Machine-learning estimates, not calculations

With ML-r2SCAN+rVV10, we obtain for P-4m2 CdZnTe2(100) [zincblende (110)] on P-4m2 HgCdTe2(100) [zincblende (110)] a work of separation of 0.78 J/m².
Calculations on a BaNbO3(111)/Al(110) stack with ML-r2SCAN+rVV10 yield a work of separation of 2.46 J/m².
With ML-r2SCAN+rVV10, we obtain for Ga(010) deposited on MgF2(101) (rutile type) (remark: this method failed a lab check: a work of adhesion's change between two substrates) a work of separation of 0.4 J/m².
Calculations on a BaMoO3(110)/α-W(111) stack with ML-r2SCAN+rVV10 yield a work of separation of 2.34 J/m².
With ML-r2SCAN+rVV10, we obtain for a CaPtO3(110)/In2Ge2O7(010) stack a work of separation of 1.59 J/m².
Calculations on P63/m Nb3S4(10-10) on P4/mmm TiAl(101) with ML-r2SCAN+rVV10 yield a work of separation of 2.06 J/m².
With ML-r2SCAN+rVV10, we obtain for a Si(110)/La4Ti3O12(01-12) stack a work of separation of 1.3 J/m².
Calculations on a SrO(100)/SiO2(100) (I-42d) stack with ML-r2SCAN+rVV10 yield a work of separation of 0.7 J/m².
Calculations on an YSe(100)/PtAs2(100) stack with ML-r2SCAN+rVV10 (remark: this method failed a lab check: work of separation) yield a work of separation of 2.1 J/m².
With ML-r2SCAN+rVV10, we obtain for a ZrSiS(001)/CrB(010) stack a work of separation of 2.27 J/m².
With ML-r2SCAN+rVV10, we obtain for a Ta(110)/Zr5Al3C(10-10) stack a work of separation of 4.23 J/m².
Calculations on a Zr(10-11)/TiRe(110) stack with ML-r2SCAN+rVV10 yield a work of separation of 4.44 J/m².
With ML-r2SCAN+rVV10, we obtain for a TiAlN2(001) [rock salt (100)]/CaAg(001) stack a work of separation of 1.23 J/m².
With ML-r2SCAN+rVV10, we obtain for an orthorhombic BaTiO3(010)/Sr3As4(010) stack a work of separation of 0.96 J/m².
Calculations on a tetragonal MoO2(100)/MnPt(001) stack with ML-r2SCAN+rVV10 yield a work of separation of 2.33 J/m².
Calculations on a CrB(021)/CdP2(100) stack with ML-r2SCAN+rVV10 (remark: this method failed a lab check: work of separation) yield a work of separation of 2.37 J/m².